film of orthorhombic diniobium carbide (201) on rhombohedral nickel bromide (0001)
functional: ML-r2SCAN+rVV10
remark: this method failed a lab check
work of interfacial separation: 1.09 J m-2

film of hexagonal titanium diboride (0001) on cubic silver bromide (111)
functional: ML-r2SCAN+rVV10
remark: this method failed a lab check
work of interfacial separation: 2.55 J m-2

film of cubic thorium(IV) phosphide (110) on tetragonal dysprosium oxytelluride (103)
functional: ML-r2SCAN+rVV10
remark: this method failed a lab check
work of interfacial separation: 1.25 J m-2

film of cubic indium antimonide (110) on rhombohedral Ge₄As₂Te₇(0001)
functional: ML-r2SCAN+rVV10
remark: this method failed a lab check
work of interfacial separation: 0.28 J m-2

film of cubic strontium chloride (110) on cubic RuGe(100)
functional: ML-r2SCAN+rVV10
remark: this method failed a lab check
work of interfacial separation: 0.64 J m-2

P63/mmc NiSb(10-11) on Pmn21 Ag3PS4(010)
functional: ML-r2SCAN+rVV10
remark: this method failed a lab check
work of interfacial separation: 1.24 J m-2

film of tetragonal molybdenum disilicide (101) on cubic germanium(100)
functional: ML-r2SCAN+rVV10
remark: this method failed a lab check
work of interfacial separation: 2.11 J m-2

Cmcm HfTe5(010) on C2/c Ba2ZnO3(001)
functional: ML-r2SCAN+rVV10
remark: this method failed a lab check
work of interfacial separation: 0.36 J m-2

film of cubic SrTl(100) on orthorhombic RuAl₂(111)
functional: ML-r2SCAN+rVV10
remark: this method failed a lab check
work of interfacial separation: 1.89 J m-2

film of tetragonal bismuth oxychloride (001) on tetragonal barium titanate (100)
functional: ML-r2SCAN+rVV10
remark: this method failed a lab check
work of interfacial separation: 0.53 J m-2

film of cubic cesium bromide (110) on tetragonal copper aluminum ditelluride (110)
functional: ML-r2SCAN+rVV10
remark: this method failed a lab check
work of interfacial separation: 0.33 J m-2

film of monoclinic xenon tetrafluoride (102̄) on tetragonal silver gallium telluride (101)
functional: ML-r2SCAN+rVV10
remark: this method failed a lab check
work of interfacial separation: 1.42 J m-2